Output of a DFT surrogate for known or invented materials

Crystal & Symmetry & System & Theory & Remark & Result \\
\hline
Ba10Th2Si3Sn5P20 & P-1, triclinic & at T = 300 K & ML-r2SCAN meta-GGA & - & heat-capacity-weighted phonon–phonon linewidth in per cent of frequency 1.86 \\
V3Ti3Te7Se12 & C2/m, monoclinic & - & ML-r2SCAN+rVV10 & - & lattice vibrational free energy at 200 K -0.8 meV atom⁻¹ \\
NiP2O6 & P2_1/c, monoclinic & - & ML-HSE06, on the structure from r2SCAN, of the electrons alone, at long wavelengths & - & optical birefringence 0.026 \\
Al3LaRa2 & C2/c, monoclinic & - & ML-r2SCAN meta-GGA & - & ΘD 191 K \\
TiZr2Ge3 & P4mm, tetragonal & - & ML-r2SCAN meta-GGA & - & single-crystal elastic constant C11 199 GPa \\
Ge6Fe2Pt & Immm, orthorhombic & - & ML-r2SCAN meta-GGA & - & T_ord (mean field) 560 K \\
In2Pt9Hf & P4/mmm, tetragonal & neutral indium-site vacancy (VIn), at the In-rich extreme & ML-r2SCAN meta-GGA & - & unrelaxed formation energy E_f 3.17 eV \\
NbLaO4 & P2/c, monoclinic & - & ML-r2SCAN meta-GGA & - & Frohlich constant for electrons 3.35 \\
CaGeTe2 & Pmn2_1, orthorhombic & - & ML-r2SCAN+rVV10 & - & single-crystal elastic constant C11 72 GPa \\
amorphous Zr55Fe32B13 & - & - & ML-r2SCAN meta-GGA & a learned potential made the glass & mean bond length ⟨d⟩ 2.886 Å \\
CuLu2B4O10 & P2_1/c, monoclinic & - & ML-r2SCAN meta-GGA & - & transverse sound velocity 4.23 km s⁻¹ \\
Ba2AlS5B & Pbam, orthorhombic & - & ML-r2SCAN+U and HSE06 & - & ionic dielectric constant ε_ion 5.9 \\